These calculated values have been blurred a little, so none is exact

| Crystal | Space group | System | Functional | Remark | Result |
|---|---|---|---|---|---|
| wurtzite GaN | P63mc | Ca on Ga's site next to F on N's site | approximate HSE06 | - | (+1/−1) thermodynamic transition level above the valence band edge 3.14 eV |
| sinoite (Si2N2O) | - | N_O defect | approximate HSE06 | - | (+1/0) thermodynamic transition level above the valence band edge -0.22 eV |
| wurtzite ZnO | P6_3mc | N_O–Cu_Zn pair | approximate HSE06 | - | E_bind (Cu_Zn[0] + N_O[+2] -> (Cu_Zn–N_O)[+2], > 0 is attractive) 1.03 eV |
| monoclinic HfO2 | P21/c | Sn on Hf's site next to W on Hf's site | approximate HSE06 | - | E_bind (Sn_Hf[0] + W_Hf[+2] -> (Sn_Hf–W_Hf)[+2], > 0 is attractive) 0.33 eV |
| La2O3 | P-3m1 | Br interstitial migration, hexagonal, charge state -1 | approximate r2SCAN | - | ΔE_m for migration in the (0 0 1) plane 0.74 eV |
| β-Ga2O3 | - | V_O–Ca_Ga pair | approximate HSE06 | - | E_bind (Ca_Ga[−1] + V_O[+2] -> (Ca_Ga–V_O)[+1], > 0 is attractive) 1.02 eV |
| TiO2 | I4_1/amd | Cl interstitial migration, anatase, charge state +1 | approximate r2SCAN | - | ΔE_m for migration in the (0 0 1) plane 1.12 eV |
| wurtzite AlN | P6_3mc | Si_Al–Si_Al pair | approximate HSE06 | - | E_bind (Si_Al[−1] + Si_Al[+1] -> (Si_Al–Si_Al)[0], > 0 is attractive) 0.97 eV |
| diamond-cubic Ge | - | H_i–C_Ge pair | approximate HSE06 | - | E_bind (C_Ge[0] + H_i[−1] -> (C_Ge–H_i)[−1], > 0 is attractive) 1.23 eV |
| zinc-blende InP | - | Sn_In–N_P pair | approximate HSE06 | - | (+1/0) thermodynamic transition level above the valence band edge 1.42 eV |
| beta-Si3N4 | - | V_Si–Hf_Si pair | approximate HSE06 | Hf_Si–v_Si(0) can rearrange into a lower defect; the host may rearrange around Hf_Si–v_Si(0); the host may rearrange around Hf_Si–v_Si(-1); Hf_Si–v_Si can rearrange into a lower defect | (0/−1) thermodynamic transition level above the valence band edge 1.55 eV |
| α-Al2O3 | R-3c | La on Al's site next to Ti on Al's site | approximate HSE06 | - | (0/−1) thermodynamic transition level above the valence band edge 6.1 eV |
| rhombohedral LaAlO3 | - | V_La–F_O pair | approximate HSE06 | - | (−1/−2) thermodynamic transition level above the valence band edge 0.36 eV |
| zinc-blende GaSb | F-43m | Si on Sb's site next to Te on Sb's site | approximate HSE06 | - | E_bind (Si_Sb[−1] + Te_Sb[+1] -> (Si_Sb–Te_Sb)[0], > 0 is attractive) 0.3 eV |
| diamond cubic Si | Fd-3m | Si_i–As_Si pair | approximate HSE06 | As_Si–Si_i(0) has rearranged away from the named sites | (+1/0) thermodynamic transition level below the conduction band edge 0.74 eV |
| cubic GaAs | - | Sn_Ga–Cu_Ga pair | approximate HSE06 | - | E_bind (n-type limit, E_F = E_c, > 0 is attractive) 0.38 eV |
| cubic BAs | F-43m | Be on B's site next to C on As's site | approximate HSE06 | - | (−1/−2) thermodynamic transition level above the valence band edge 0.2 eV |
| Sc2O3 | Ia-3 | Cu interstitial migration, bixbyite, charge state +2, unpaired electrons: 1 | approximate HSE06 | - | migration energy (E_m) for three-dimensional transport 1.1 eV |
| In2O3 | Ia-3 | Fe interstitial migration, bixbyite, charge state +3, unpaired electrons: 5 | approximate HSE06 | - | migration energy (E_m) for three-dimensional transport 1.2 eV |
| monoclinic ZrO2 | P2_1/c | N_O–Mg_Zr pair | approximate HSE06 | - | (0/−3) thermodynamic transition level above the valence band edge 2.88 eV |
| 2H-WS2 | - | V_S–Mo_W pair | approximate HSE06 | - | (0/−1) thermodynamic transition level above the valence band edge 0.87 eV |
| hexagonal GeO2 | - | V_O–Al_Ge pair | approximate HSE06 | - | E_bind (neutral defects, > 0 is attractive) 1.69 eV |
| InGaZnO4 | P2/m | N_O–N_O pair, compositionally ordered alloy | approximate HSE06 | - | E_bind (n-type limit, E_F = E_c, > 0 is attractive) -0.18 eV |
| SiC | F-43m | diffusion of Si-site Ga via Si vacancies, 3C, charge state -2, unpaired electrons: 3 | approximate HSE06 | The lowest form has the vacancy as far from the guest as the definition allows, so they may repel, and be kept together only by the definition; If the spin changes on the way, to 1 unpaired electrons, the barrier in r2SCAN could be as low as 3.69 eV; If the spin changes on the way, to 1 unpaired electrons, the barrier in HSE06 could be as low as 3.60 eV | migration energy (E_m) for three-dimensional transport 3.97 eV |